{"formula": "Bi24Ga7AlO48", "sg": "Cm", "xc": "ML-DFT-HSE06", "electronic contribution to the dielectric constant": 4.9}
{"formula": "SrMgI4 (strontium magnesium iodide)", "sg": "Pnma, no. 62", "case": "(210) face", "xc": "ML-r2SCAN+rVV10", "specific surface energy [J/m2]": 0.2}